compound, space group, theory, refractive-index anisotropy at 589 nm
Ga2SbTe2S2, "P4/mmm, No. 123", ML-r2SCAN+rVV10 shifted to the HSE06 gap, 0.68
Cd2Rb2Te2S, "P2_12_12, No. 18", ML-r2SCAN+rVV10 shifted to the HSE06 gap, 0.157
BiSrS2F, "I-4m2, No. 119", ML-r2SCAN shifted to the HSE06 gap+SOC, 1.12
PtSi3As2, "P1, No. 1", ML-r2SCAN shifted to the HSE06 gap, 0.70
CaCd2Sb2, P-3m1, ML-r2SCAN shifted to the HSE06 gap, 0.220
CrWVO(PO4)2, Pm, ML-r2SCAN+U shifted to the HSE06 gap, 0.217
BeGeO3, "Cmcm, No. 63", ML-r2SCAN shifted to the HSE06 gap, 0.037
N4H10Sn, "P2_1/c, No. 14", ML-r2SCAN+rVV10 shifted to the HSE06 gap, 0.064
Sr4CaBr8, "R-3m, No. 166", ML-r2SCAN+U+rVV10 shifted to the HSE06 gap, 0.064
In3Ca3B5S6, "I2_12_12_1, No. 24", "an ML model of an independent-particle absorption spectrum (r2SCAN, shifted to HSE06's gap)", 0.46
AuLu4LiO8, "Cmme, No. 67", ML-r2SCAN shifted to the HSE06 gap, 0.173
C12H17K3O3, "P-1, No. 2", ML-r2SCAN+rVV10 shifted to the HSE06 gap, 0.086